Rough figures, taken from calculations and perturbed at random.

The approximate HSE06 transition level (4-/3-) above E_v for the C_Al-Ti_Al associate in α-aluminum oxide (R-3c) (remark: C_Al–Ti_Al(-3) has rearranged away from the named sites; C_Al–Ti_Al(-4) has rearranged away from the named sites; the host may rearrange around C_Al–Ti_Al(-4)) is 6.31 eV.
With exchange and correlation described by approximate HSE06, the barrier to long-range migration in three dimensions for Vac_Mg-mediated Sn_Mg diffusion in magnesia (Fm-3m, rock-salt, net charge 0) is about 2.6 eV.
Turning to the B_Si-H_i associate in hafnium orthosilicate (I41/amd), the approximate PBE0 transition level (2-/0) above E_v amounts to 5.9 eV.
The entry for Zn in place of Ge or Si at the interface of Si0.5Ge0.5 on Si(110) (0.6×10¹⁴ per cm²) (remark: the alloy is an ordered stand-in) records the approximate r2SCAN E_seg (relative to bulk Si0.5Ge0.5) as 0.1 eV.
With the approximate r2SCAN+rVV10 with HSE06 band edges functional, the electron injection barrier for P63/mmc NiAs(10-10) on Fm-3m LiCl(100) (remark: this method failed a lab check: a barrier's change between two metals on one substrate) works out to 4.9 eV.
Q: What is the approximate r2SCAN+rVV10 with HSE06 band edges band offset VBM(YOBr) − VBM(AlOCl) for AlOCl/YOBr bilayer (remark: this method failed a lab check: barrier for holes)? A: 0.7 eV.
For reference, the approximate r2SCAN+rVV10 with HSE06 band edges hole injection barrier for Si2N2O (010) with a Ni3P (101) overlayer (remark: this method failed a lab check: a barrier's change between two metals on one substrate) is 2.38 eV.
Checked the approximate r2SCAN activation energy of the diffusion coefficient for vacancy-mediated vanadium diffusion on the Ru sublattice in ruthenium metal (P63/mmc, hcp) and got 4.74 eV.
For C on Ga's site next to P on N's site in wurtzite GaN (P63mc) (remark: C_Ga–P_N(+5) may not be converged; C_Ga–P_N(+1) can rearrange into a lower defect; C_Ga–P_N can rearrange into a lower defect), we find the approximate HSE06 transition level (1+/5+) above E_v to be about 0.50 eV.
The short answer is that the approximate HSE06 change in the band offsets of GaP relative to Si for Sn in place of Si at the interface of GaP on Si(001) (1.69×10¹⁴ per cm²) is 0.03 eV.
According to approximate r2SCAN with HSE06 band edges, the electron injection barrier for TiAl on ZnS (001) (remark: this method failed a lab check: a barrier's change between two contacts on one III–V crystal; this method failed a lab check: a barrier's change between two nitrides or other such compounds on Si or Ge) equals about 0.86 eV.
What does approximate HSE06 give for the E(impurity in Si0.5Ge0.5) − E(impurity in Ge) of thallium replacing germanium or silicon at the interface of Si0.5Ge0.5 grown on (001)-oriented germanium (1.55×10¹⁴ per cm²) (remark: the alloy is an ordered stand-in)? 0.2 eV.
Property: triple acceptor level (3-/2-) above E_v; system: Li on Ga's site next to Zn on Ga's site in wurtzite GaN (P63mc); approximate r2SCAN value: about 2.09 eV.
